Neural-network predictions

ML-DFT-r2SCAN gives monoclinic Sr2Ti10Si4Ge [No. 12] a ρλ along the most favorable axis of 21 ×10⁻¹⁶ Ω m².
ML-DFT-r2SCAN gives tetragonal Cu3ZnS4 [No. 121] a ρλ along the most favorable axis of 12 ×10⁻¹⁶ Ω m².
ML-DFT-r2SCAN gives tetragonal YZn2AlSi [No. 107] a ρλ along the most favorable axis of 19 ×10⁻¹⁶ Ω m².
ML-DFT-r2SCAN gives monoclinic Ti6C5F [No. 12] a ρλ along the most favorable axis of 13 ×10⁻¹⁶ Ω m².
ML-DFT-r2SCAN predicts that orthorhombic NbRhGe [No. 62] has a ρλ along the most favorable axis of 47 ×10⁻¹⁶ Ω m².
ML-DFT-r2SCAN gives hexagonal ScMgPt [No. 194] a ρλ along the most favorable axis of 11 ×10⁻¹⁶ Ω m².
ML-DFT-r2SCAN predicts that Hf5ZrN5 [C2/m] has a ρλ along the most favorable axis of 13 ×10⁻¹⁶ Ω m².
ML-DFT-r2SCAN predicts that tetragonal AlGa6Ag8W [No. 81] has a ρλ along the most favorable axis of 13 ×10⁻¹⁶ Ω m².
ML-DFT-r2SCAN predicts that rhombohedral Te6Cu7 [No. 166] has a ρλ along the most favorable axis of 19 ×10⁻¹⁶ Ω m².
ML-DFT-r2SCAN predicts that rhombohedral Ba2AuAl6Ge4 [No. 166] has a ρλ along the most favorable axis of 30 ×10⁻¹⁶ Ω m².
ML-DFT-r2SCAN predicts that tetragonal BaRhSi3 [No. 107] has a ρλ along the most favorable axis of 15 ×10⁻¹⁶ Ω m².
ML-DFT-r2SCAN gives monoclinic CsK2ZnBr6 [No. 14] a ρλ along the most favorable axis of 64 ×10⁻¹⁶ Ω m².